# Neural-network predictions for known or invented materials

β-AlGaO<sub>3</sub>/β-Ga<sub>2</sub>O<sub>3</sub> heterojunction, strained to β-Al<sub>0.5</sub>In<sub>0.25</sub>Ga<sub>1.25</sub>O<sub>3</sub> (010) by an ML model of a dielectric-dependent hybrid + SOC (remark: this method failed a lab check) -> hole barrier from the first layer into the second -0.01 eV
PbTiO<sub>3</sub>/Ba<sub>0.5</sub>Sr<sub>0.5</sub>Hf<sub>0.75</sub>Ti<sub>0.25</sub>O<sub>3</sub> heterojunction, strained to LSAT (001) by an ML model of a dielectric-dependent hybrid + SOC (remark: this method failed a lab check) -> hole barrier from the first layer into the second 1.48 eV
Sr<sub>0.5</sub>Pb<sub>0.5</sub>Sn<sub>0.75</sub>Ti<sub>0.25</sub>O<sub>3</sub>/BaHf<sub>0.25</sub>Sn<sub>0.75</sub>O<sub>3</sub> heterojunction, strained to Ba<sub>0.5</sub>Pb<sub>0.5</sub>SnO<sub>3</sub> (001) by an ML model of a dielectric-dependent hybrid + SOC (remark: this method failed a lab check) -> hole barrier from the first layer into the second 1.00 eV
KTa0.5Sb0.5O3/Sr0.5Pb0.5Hf0.5Ge0.5O3 on KTa0.75Sb0.25O3(001) by an ML model of a dielectric-dependent hybrid + SOC (remark: this method failed a lab check) -> hole barrier from the first layer into the second -1.21 eV
β-Al<sub>1.5</sub>In<sub>0.25</sub>Ga<sub>0.25</sub>O<sub>3</sub>/β-Al<sub>0.75</sub>In<sub>0.5</sub>Ga<sub>0.75</sub>O<sub>3</sub> heterojunction, strained to β-Al<sub>0.75</sub>Ga<sub>1.25</sub>O<sub>3</sub> (−201) by an ML model of a dielectric-dependent hybrid + SOC (remark: this method failed a lab check) -> hole barrier from the first layer into the second -0.51 eV
β-Al<sub>1.25</sub>In<sub>0.25</sub>Ga<sub>0.5</sub>O<sub>3</sub>/β-Al<sub>0.25</sub>In<sub>0.5</sub>Ga<sub>1.25</sub>O<sub>3</sub> heterojunction, strained to β-In<sub>0.25</sub>Ga<sub>1.75</sub>O<sub>3</sub> (010) by an ML model of a dielectric-dependent hybrid + SOC (remark: this method failed a lab check) -> hole barrier from the first layer into the second -0.24 eV
PbHfO<sub>3</sub>/Sr<sub>0.5</sub>Ca<sub>0.5</sub>Hf<sub>0.75</sub>Sn<sub>0.25</sub>O<sub>3</sub> heterojunction, strained to BiInO<sub>3</sub> (001) by an ML model of a dielectric-dependent hybrid + SOC (remark: this method failed a lab check) -> hole barrier from the first layer into the second 1.29 eV
BaZr<sub>0.25</sub>Ti<sub>0.75</sub>O<sub>3</sub>/PbHf<sub>0.25</sub>Sn<sub>0.75</sub>O<sub>3</sub> heterojunction, strained to LaScO<sub>3</sub> (001) by an ML model of a dielectric-dependent hybrid + SOC (remark: this method failed a lab check) -> hole barrier from the first layer into the second -0.49 eV
SrZr<sub>0.75</sub>Sn<sub>0.25</sub>O<sub>3</sub>/BiScO<sub>3</sub> heterojunction, strained to PbHfO<sub>3</sub> (001) by an ML model of a dielectric-dependent hybrid + SOC (remark: this method failed a lab check) -> hole barrier from the first layer into the second -1.30 eV
AgTa<sub>0.75</sub>Nb<sub>0.25</sub>O<sub>3</sub>/Ba<sub>0.5</sub>Sr<sub>0.5</sub>TiO<sub>3</sub> heterojunction, strained to KTa<sub>0.25</sub>Sb<sub>0.75</sub>O<sub>3</sub> (001) by an ML model of a dielectric-dependent hybrid + SOC (remark: this method failed a lab check) -> hole barrier from the first layer into the second 0.31 eV
Ba<sub>0.5</sub>Sr<sub>0.5</sub>Zr<sub>0.5</sub>Sn<sub>0.5</sub>O<sub>3</sub>/Ba<sub>0.5</sub>Pb<sub>0.5</sub>Sn<sub>0.5</sub>Hf<sub>0.5</sub>O<sub>3</sub> heterojunction, strained to Sr<sub>0.5</sub>Pb<sub>0.5</sub>Zr<sub>0.5</sub>Sn<sub>0.5</sub>O<sub>3</sub> (001) by an ML model of a dielectric-dependent hybrid + SOC (remark: this method failed a lab check) -> hole barrier from the first layer into the second -0.77 eV
β-Al<sub>0.5</sub>In<sub>0.25</sub>Ga<sub>1.25</sub>O<sub>3</sub>/β-Al<sub>0.75</sub>In<sub>0.25</sub>GaO<sub>3</sub> heterojunction, strained to β-Al<sub>0.75</sub>Ga<sub>1.25</sub>O<sub>3</sub> (010) by an ML model of a dielectric-dependent hybrid + SOC (remark: this method failed a lab check) -> hole barrier from the first layer into the second 0.09 eV
PbZr<sub>0.75</sub>Sn<sub>0.25</sub>O<sub>3</sub>/YScO<sub>3</sub> heterojunction, strained to KTaO<sub>3</sub> (001) by an ML model of a dielectric-dependent hybrid + SOC (remark: this method failed a lab check) -> hole barrier from the first layer into the second 0.62 eV
BaZrO3/PbHfxSn1−xO3 (x = 0.25), coherently strained to (001)-oriented BiAl0.25Sc0.75O3 by an ML model of a dielectric-dependent hybrid + SOC (remark: this method failed a lab check) -> hole barrier from the first layer into the second -0.91 eV
BaTiO<sub>3</sub>/BaZrO<sub>3</sub> heterojunction, strained to BaZrO<sub>3</sub> (001) by an ML model of a dielectric-dependent hybrid + SOC (remark: this method failed a lab check) -> hole barrier from the first layer into the second 0.71 eV
β-Ga<sub>2</sub>O<sub>3</sub>/β-(Al<sub>0.125</sub>Ga<sub>0.875</sub>)<sub>2</sub>O<sub>3</sub> heterojunction, strained to β-Al<sub>1.5</sub>Ga<sub>0.5</sub>O<sub>3</sub> (001) by an ML model of a dielectric-dependent hybrid + SOC (remark: this method failed a lab check) -> hole barrier from the first layer into the second 0.00 eV
K<sub>0.5</sub>Na<sub>0.5</sub>Ta<sub>0.5</sub>Nb<sub>0.5</sub>O<sub>3</sub>/NaSbO<sub>3</sub> heterojunction, strained to LaAl<sub>0.75</sub>Sc<sub>0.25</sub>O<sub>3</sub> (001) by an ML model of a dielectric-dependent hybrid + SOC (remark: this method failed a lab check) -> hole barrier from the first layer into the second 0.78 eV
β-(Al<sub>0.75</sub>Ga<sub>0.25</sub>)<sub>2</sub>O<sub>3</sub>/β-Al<sub>0.25</sub>In<sub>0.25</sub>Ga<sub>1.5</sub>O<sub>3</sub> heterojunction, strained to β-Ga<sub>2</sub>O<sub>3</sub> (001) by an ML model of a dielectric-dependent hybrid + SOC (remark: this method failed a lab check) -> hole barrier from the first layer into the second -0.28 eV
La<sub>0.5</sub>Bi<sub>0.5</sub>Al<sub>0.75</sub>Sc<sub>0.25</sub>O<sub>3</sub>/Ca<sub>0.5</sub>Pb<sub>0.5</sub>Zr<sub>0.5</sub>Hf<sub>0.5</sub>O<sub>3</sub> heterojunction, strained to AgTa<sub>0.25</sub>Nb<sub>0.75</sub>O<sub>3</sub> (001) by an ML model of a dielectric-dependent hybrid + SOC (remark: this method failed a lab check) -> hole barrier from the first layer into the second -0.84 eV
β-Al<sub>1.25</sub>In<sub>0.25</sub>Ga<sub>0.5</sub>O<sub>3</sub>/β-(Al<sub>0.375</sub>Ga<sub>0.625</sub>)<sub>2</sub>O<sub>3</sub> heterojunction, strained to β-Al<sub>1.25</sub>In<sub>0.25</sub>Ga<sub>0.5</sub>O<sub>3</sub> (001) by an ML model of a dielectric-dependent hybrid + SOC (remark: this method failed a lab check) -> hole barrier from the first layer into the second -0.14 eV
β-(In<sub>0.25</sub>Ga<sub>0.75</sub>)<sub>2</sub>O<sub>3</sub>/β-Al<sub>0.75</sub>Y<sub>0.5</sub>Ga<sub>0.75</sub>O<sub>3</sub> heterojunction, strained to β-Al<sub>1.25</sub>Ga<sub>0.75</sub>O<sub>3</sub> (010) by an ML model of a dielectric-dependent hybrid + SOC (remark: this method failed a lab check) -> hole barrier from the first layer into the second 0.13 eV
LaAl<sub>0.5</sub>Sc<sub>0.5</sub>O<sub>3</sub>/Ba<sub>0.5</sub>Sr<sub>0.5</sub>ZrO<sub>3</sub> heterojunction, strained to CaTiO<sub>3</sub> (001) by an ML model of a dielectric-dependent hybrid + SOC (remark: this method failed a lab check) -> hole barrier from the first layer into the second 0.34 eV
β-Al1.5In0.5O3/β-Al1.25Ga0.75O3 on β-Al0.5In0.25Ga1.25O3(001) by an ML model of a dielectric-dependent hybrid + SOC (remark: this method failed a lab check) -> hole barrier from the first layer into the second -0.06 eV
β-In0.25Ga1.75O3/β-AlIn0.5Ga0.5O3 on β-Al0.75Ga1.25O3(−201) by an ML model of a dielectric-dependent hybrid + SOC (remark: this method failed a lab check) -> hole barrier from the first layer into the second -0.09 eV
SrTiO3/BaZr0.75Ge0.25O3 on Ca0.5Pb0.5Zr0.5Ge0.5O3(001) by an ML model of a dielectric-dependent hybrid + SOC (remark: this method failed a lab check) -> hole barrier from the first layer into the second 0.61 eV
Ba<sub>0.5</sub>Pb<sub>0.5</sub>TiO<sub>3</sub>/NaNbO<sub>3</sub> heterojunction, strained to La<sub>0.5</sub>Bi<sub>0.5</sub>Al<sub>0.5</sub>Sc<sub>0.5</sub>O<sub>3</sub> (001) by an ML model of a dielectric-dependent hybrid + SOC (remark: this method failed a lab check) -> hole barrier from the first layer into the second 1.14 eV
CaZrO<sub>3</sub>/K<sub>0.5</sub>Ag<sub>0.5</sub>TaO<sub>3</sub> heterojunction, strained to KTaO<sub>3</sub> (001) by an ML model of a dielectric-dependent hybrid + SOC (remark: this method failed a lab check) -> hole barrier from the first layer into the second -0.61 eV
SrZr<sub>0.75</sub>Hf<sub>0.25</sub>O<sub>3</sub>/BaZrO<sub>3</sub> heterojunction, strained to SrHf<sub>0.75</sub>Ti<sub>0.25</sub>O<sub>3</sub> (001) by an ML model of a dielectric-dependent hybrid + SOC (remark: this method failed a lab check) -> hole barrier from the first layer into the second -0.10 eV
LaLuO<sub>3</sub>/Ba<sub>0.5</sub>Sr<sub>0.5</sub>ZrO<sub>3</sub> heterojunction, strained to NaSbO<sub>3</sub> (001) by an ML model of a dielectric-dependent hybrid + SOC (remark: this method failed a lab check) -> hole barrier from the first layer into the second 0.95 eV
Ba<sub>0.5</sub>Pb<sub>0.5</sub>SnO<sub>3</sub>/LaIn<sub>0.5</sub>Lu<sub>0.5</sub>O<sub>3</sub> heterojunction, strained to SrTiO<sub>3</sub> (001) by an ML model of a dielectric-dependent hybrid + SOC (remark: this method failed a lab check) -> hole barrier from the first layer into the second -0.28 eV
La<sub>0.5</sub>Bi<sub>0.5</sub>Al<sub>0.25</sub>Sc<sub>0.75</sub>O<sub>3</sub>/Sr<sub>0.5</sub>Ca<sub>0.5</sub>SnO<sub>3</sub> heterojunction, strained to Sr<sub>0.5</sub>Ca<sub>0.5</sub>Zr<sub>0.25</sub>Ti<sub>0.75</sub>O<sub>3</sub> (001) by an ML model of a dielectric-dependent hybrid + SOC (remark: this method failed a lab check) -> hole barrier from the first layer into the second 1.71 eV
CaZr<sub>0.5</sub>Ge<sub>0.5</sub>O<sub>3</sub>/PbTi<sub>0.25</sub>Ge<sub>0.75</sub>O<sub>3</sub> heterojunction, strained to CaZr<sub>0.5</sub>Ge<sub>0.5</sub>O<sub>3</sub> (001) by an ML model of a dielectric-dependent hybrid + SOC (remark: this method failed a lab check) -> hole barrier from the first layer into the second -1.60 eV